Machine-learning estimates, not calculations

crystal & symmetry & case & method & remark & result \\
\hline
monoclinic ZrO2 & P21/c & Se on O's site next to interstitial vanadium (V, which isn't a vacancy) & ML-HSE06 hybrid DFT & shallow levels aren't counted & transition level above valence band (-1/-2) 5.15 eV \\
monoclinic hafnium oxide & P2_1/c & Lu substituting for Hf next to Fe substituting for Hf & ML-predicted HSE06 hybrid DFT & - & binding energy (positive if they attract) (between neutral defects) 0.68 eV \\
4H-silicon carbide & - & Cl substituting for Si next to Cl substituting for Si & ML-HSE06 hybrid DFT & - & binding energy (positive if they attract) (Cl_Si(-1) + Cl_Si(-1) → Cl_Si–Cl_Si(-2)) 1.4 eV \\
α-alumina & - & vacant Al site next to Ag substituting for Al & ML-estimated HSE06 hybrid DFT & - & binding energy (positive if they attract) (Fermi level at mid-gap) -1.59 eV \\
wurtzite GaN & P63mc & Ta on Ga's site next to interstitial F & ML-estimated HSE06 hybrid DFT & shallow levels aren't counted & transition level above valence band (+1/0) 2.86 eV \\
wurtzite AlN & P63mc & Be on Al's site next to Ta on Al's site & ML-HSE06 hybrid DFT & - & binding energy (positive if they attract) (Fermi level at mid-gap) 1.23 eV \\